According to ML-r²SCAN, a (010) slab of SmCoGa2 (Cmmm, #65) has a vacuum work function of 3.36 eV.
According to ML-r²SCAN, the (101) surface of FeCoAl2 (I4/mmm) has a vacuum work function of 4.17 eV.
According to ML-r²SCAN, a (111) slab of ordered LaBiTe0.5S0.5As (P21/m, #11) has a vacuum work function of 3.79 eV.
At the ML-r²SCAN level, a (111) slab of LiRu3Ir12 (Im-3m, #229) shows a vacuum work function of 5.18 eV.